(210)-oriented tetragonal GeO2 surface (I4/m)
functional: an ML model of the study of adsorption in HSE06 (starting from r²SCAN's structures)
E_ad of N using HSE06: 2.77 eV

(0001)-oriented hexagonal Gd3Ni13B2 surface (P6/mmm)
functional: ML-r2SCAN
E_ads of CH3 (r2SCAN): 0.04 eV

(0001)-oriented rhombohedral ordered Y2Se0.25S0.75 surface (R-3m)
functional: ML-RPBE
energy of nitrogen adsorption with the revised Perdew–Burke–Ernzerhof (RPBE) functional: -2.80 eV

(10-11)-oriented rhombohedral Zn2P2S6 surface (R-3)
functional: ML-RPBE
energy of hydrogen adsorption with the revised Perdew–Burke–Ernzerhof (RPBE) functional: 1.13 eV

(01-15)-oriented rhombohedral GaMoO surface (R-3m)
functional: an ML model of the study of adsorption in HSE06+D4 (starting from r²SCAN's structures)
CO adsorption energy (HSE06+D4): -1.63 eV

YAlGe (P-6m2), (11-20) surface
functional: ML-r2SCAN
r2SCAN-calculated hydrogen adsorption energy ΔE_H: -0.51 eV

(121)-oriented orthorhombic LiGdO2 surface (Pnma)
functional: an ML model of the study of adsorption in HSE06+D4 (starting from r²SCAN's structures)
oxygen adsorption energy E_ads at the HSE06-D4 level: 1.74 eV

La3Al6Fe2 (Cm), (12-1) surface
functional: ML-RPBE
energy of nitrogen adsorption with the revised Perdew–Burke–Ernzerhof (RPBE) functional: -1.49 eV

(012)-oriented monoclinic SmSc12AsSe2O28 surface (P2/c)
functional: ML-RPBE
RPBE E_ad(OH): 0.83 eV

(110)-oriented cubic CuIn8O8 surface (Fm-3m)
functional: ML-RPBE
RPBE E_ad(CO): -0.49 eV

(110)-oriented cubic Al7Co7Cu32Rh12 surface (Fm-3m)
functional: ML-RPBE
RPBE E_ad(CO): -1.60 eV

(131)-oriented monoclinic MgMo2C2 surface (C2/c)
functional: ML-r2SCAN
r2SCAN-calculated hydrogen adsorption energy ΔE_H: -0.96 eV

Ba4Cu3Ge20 (Pm-3n), (211) surface
functional: ML-RPBE
energy of hydrogen adsorption with the revised Perdew–Burke–Ernzerhof (RPBE) functional: -0.17 eV

Ta2Co6B (Fm-3m), (331) surface
functional: ML-r2SCAN
r2SCAN-calculated hydrogen adsorption energy ΔE_H: -0.94 eV

Sn3AlC2 (I41), (110) surface
functional: ML-RPBE
RPBE E_ad(CO): -0.63 eV

(10-1)-oriented monoclinic Sr5Al3Sn6 surface (Pm)
functional: ML-r2SCAN
r2SCAN-calculated sulfur adsorption energy ΔE_S: -2.10 eV